1. Zr2Ge(201) in Pnma, no. 62: ML-DFT-r2SCAN work function 3.77 eV
2. amorphous (Ta2O5)0.73(Y2O3)0.27: ML-DFT-HSE06 (remark: a learned potential made the glass) predicted electronic band gap taking tail states into account 4.73 eV